Machine-learning estimates, not calculations

SrPd2(111) grown on NdS(100) was studied in estimated r2SCAN+rVV10, where its work of interfacial separation equals 1.3 J m⁻².